Estimates, from a fitted model

Columns: ML-estimated electrical resistivity [microhm-centimetres]; ML-estimated Debye temperature Θ_D [K]; ML-estimated volume per atom [Å³]; ML-estimated shear modulus [GPa]
Yb₀.₀₄La₁.₉₆Sb, 254 209 32 29
GdIr3B2, 75 370 13.4 120